Neural-network predictions for real and hypothetical materials (not simulated directly):

Calculations on Sc<sub>2</sub>Ni<sub>2</sub>O<sub>3</sub> (C2/m) with ML-DFT-r2SCAN yield a 44 component of the elastic stiffness tensor in Voigt notation of 64.5 GPa.